## Al with C in solid solution (650 K)
ML-r2SCAN results
free energy of segregation to grain boundaries: -0.5 eV

## Ti with Zr in solid solution (500 K)
ML-r2SCAN results
free energy of segregation to grain boundaries: -0.2 eV